Machine-learning estimates, not calculations

[ML-predicted r²SCAN+rVV10] P63/mmc Tm(10-11) on Fm-3m NiSi2(111): work of separation = 3.56 J/m²
[ML-predicted r²SCAN+rVV10] Pb(111) in contact with SiO₂(001) (α-cristobalite structure) (remark: this method failed a lab check: a work of adhesion's change between two substrates): work of separation = 0.85 J/m²
[ML-predicted r²SCAN+rVV10] HfRu(100) on monoclinic MoO₂(100): work of separation = 3.48 J/m²
[ML-predicted r²SCAN+rVV10] HfC(100) on NdPt₂(111): work of separation = 2.54 J/m²
[ML-predicted r²SCAN+rVV10] TbHg(110) on CuS(0001): work of separation = 2.81 J/m²
[ML-predicted r²SCAN+rVV10] Lu(0001) on FePt(101): work of separation = 4.03 J/m²
[ML-predicted r²SCAN+rVV10] VB₂(10-11) on MoN(10-11): work of separation = 2.99 J/m²
[ML-predicted r²SCAN+rVV10] LaTe(100) on DyNiSb(100) (remark: this method failed a lab check: work of separation): work of separation = 1.76 J/m²
[ML-predicted r²SCAN+rVV10] Ca(111) on Na₄OI₂(001) (remark: this method failed a lab check: work of separation): work of separation = 0.19 J/m²
[ML-predicted r²SCAN+rVV10] Ti₂O₃(01-12) on CaAg(001): work of separation = 1.13 J/m²
[ML-predicted r²SCAN+rVV10] Hf₃Ge(100) on HfGe₂(010): work of separation = 3.57 J/m²
[ML-predicted r²SCAN+rVV10] Ta₂B(001) on hexagonal Co(10-10): work of separation = 4.85 J/m²
[ML-predicted r²SCAN+rVV10] TiAl(001) on Ca₃BiN(100) (remark: this method failed a lab check: work of separation): work of separation = 1.86 J/m²
[ML-predicted r²SCAN+rVV10] Cu₃Au(111) in contact with ZrC(001) (rock salt structure) (remark: this method has passed no lab check, and failed one on pairs that react): work of separation = 2.18 J/m²
[ML-predicted r²SCAN+rVV10] Pm-3n Nb3Sn(100) on P63/mmc Ta3AlC2(0001): work of separation = 4.37 J/m²
[ML-predicted r²SCAN+rVV10] CrB₄(101) on Pd₄Se(100): work of separation = 3.7 J/m²